At the ML-LDA level, AlMoS2 (P-6m2) shows an estimated band gap of 0.0 eV. According to ML-r2SCAN+rVV10 with HSE06 band edges, β-W(111)/MnTiO3(01-12) (remark: this method failed a lab check) has a Schottky barrier Φ_n of 1.1 eV.